Surrogate-model predictions

compound  symmetry  case  functional  remark  result
3C-SiC  -  B at a site normally held by Si next to one Ge atom in place of a host Si atom  estimated HSE06  shallow levels aren't counted  0/-1 charge-state transition energy above the VBM 0.4 eV
m-HfO2  -  Mg on Hf's site next to interstitial Cr  ML-HSE06  shallow levels aren't counted  transition level above valence band (0/-1) 3.45 eV
diamond cubic Si  -  interstitial C atom adjacent to the Fe_i defect  ML-estimated HSE06  shallow levels aren't counted  (0/-1) level measured from the valence band maximum 1.04 eV
crystalline InGaZnO4, with Ga and Zn ordered in rows  -  complex of Ca substituting for In and Lu on the In sublattice at nearest-neighbour separation  ML-predicted HSE06  shallow levels aren't counted  E(0/-1) − E_VBM 0.52 eV
bulk hexagonal BN  -  vacancy of N next to interstitial K  ML-estimated HSE06  shallow levels aren't counted  (+1/0) level measured from the valence band maximum 2.57 eV
rhombohedral LaAlO3  -  first-neighbour pair formed by a single N atom replacing O and one W atom in place of a host Al atom  ML-HSE06  shallow levels aren't counted  transition level above valence band (+6/+4) 0.74 eV
zircon (ZrSiO4)  -  Cu at a site normally held by Zr adjacent to the Na_Zr substitutional defect  estimated HSE06  shallow levels aren't counted  transition level above valence band (-4/-5) 3.06 eV
bixbyite Y2O3  -  first-neighbour pair formed by Zn occupying one Y site and one Ge atom in place of a host Y atom  ML-predicted HSE06  shallow levels aren't counted  transition level above valence band (-2/-3) 5.34 eV
zinc-blende SiGe  -  As_Ge-F_i pair, an ordered alloy  estimated HSE06  shallow levels aren't counted  transition level above valence band (+2/0) 0.02 eV
monoclinic ZrO2  P21/c  Ga_Zr-Be_i complex  ML-predicted HSE06  shallow levels aren't counted  ε(+1/-1) − E_V 4.46 eV
β-Ga2O3  -  Li atom at an interstitial site beside a B atom occupying a Ga site  ML-estimated HSE06  shallow levels aren't counted  +2/+1 level, VBM-referenced 0.24 eV
alpha-quartz SiO2  -  1NN complex of the C_O substitutional defect with a vacancy on the Si sublattice  ML-predicted HSE06  shallow levels aren't counted  (-2/-3) level measured from the valence band maximum 6.82 eV
wurtzite GaN  P63mc  As on N's site next to interstitial F  ML-estimated HSE06  shallow levels aren't counted  +3/+2 charge-state transition energy above the VBM 0.26 eV
sapphire (Al2O3)  -  Zn atom occupying an Al site next to a Na interstitial  ML-estimated HSE06  shallow levels aren't counted  ε(0/-2) above the valence band maximum 7.84 eV
c-In2O3  -  Ca on In's site next to interstitial K  ML-predicted HSE06  shallow levels aren't counted  transition level for +1/0 relative to the VBM 0.35 eV
β-Si3N4  -  Ta occupying one Si site paired with the Sr-on-Si substitution at nearest-neighbour distance  surrogate HSE06  shallow levels aren't counted  position of the -1/-2 level above the VBM 4.85 eV